Formula; Space group; Case; Method; Remark; Result
Ra3Sc4O9; R-3m; O on Ra's site; ML-r2SCAN with HSE06 band edges; further charges may be stable; ε(0/1−) − Ev 1.30 eV
Cu2ZnSnSeS3; P1; Mn on Sn's site; ML-r2SCAN with HSE06 band edges; further charges may be stable; ε(0/1−) − Ev 0.55 eV
monoclinic BiVO4(11-1) covered by cubic CaSe(100); -; -; ML-r2SCAN+rVV10 with HSE06 band edges; -; hole barrier from CaSe into BiVO4 1.87 eV
Ca2PtBi; P4/mmm; interchange of one Ca atom and one Pt atom, charge: 0; ML-r2SCAN meta-GGA; -; formation energy of a close antisite pair 2.63 eV
YZr2Ga4; I4/mmm; -; ML-r2SCAN meta-GGA; -; estimated Eg 0.00 eV
CrIn2BO6; R3m; -; ML-r2SCAN, with HSE06's ε∞; -; static k value 10.9
C18H20W4O8; P-1; -; ML-r2SCAN+rVV10; -; effective mass (holes) 11.7 m0
tetragonal Ta2B(001)/rhombohedral KLaO2(10-14) interface; -; -; ML-r2SCAN+rVV10 with HSE06 band edges; this method failed a lab check; Ec − EF at the interface 0.94 eV
a-Ga–Sb–Te (22 at.% Ga, 16 at.% Sb and 62 at.% Te); -; -; ML-r2SCAN with HSE06's shift; "a learned potential made the glass; this method failed a lab check"; estimated optical band gap Eg from the Tauc plot 0.81 eV
a-TaNbLaOx (Ta:Nb:La = 37:34:29); -; -; ML-r2SCAN with HSE06's shift; "a learned potential made the glass; this method failed a lab check"; estimated optical band gap Eg from the Tauc plot 4.57 eV
Rh(111) deposited on Ta-terminated TaN(10−12) (tungsten carbide type); -; -; ML-r2SCAN+rVV10; this method failed a lab check; separation work 5.23 J/m^2
Sr2CdS3; Pnma; neutral sulfur vacancy, S-rich; ML-r2SCAN+rVV10; -; defect formation enthalpy ΔHf 3.17 eV
Si0.5625Ge0.3125Sn0.125/SiGe (Ge fraction 0.21875), strained to Si (001); -; -; ML-HSE06 + SOC; this method failed a lab check; hole barrier from Si0.5625Ge0.3125Sn0.125 into Si0.78125Ge0.21875 0.53 eV
Li2FeCr3O8; Pbam; -; ML-r2SCAN meta-GGA; -; G 78 GPa
Fe–Co–B–P amorphous alloy (51 at.% Fe, 13 at.% Co, 5 at.% B and 31 at.% P); -; -; ML-r2SCAN meta-GGA; a learned potential made the glass; mass density ρm 6.76 g cm⁻³
YMo2N3 (13-1) surface; C2/m; -; ML-r2SCAN meta-GGA; -; workfunction 2.75 eV